Surrogate-model predictions

[surrogate r2SCAN+rVV10] rhombohedral Bi₂Te₂Se(0001) on top of tetragonal Dy₂O₂Te(101): work per unit area to separate the interface into two free surfaces = 0.4 J m⁻²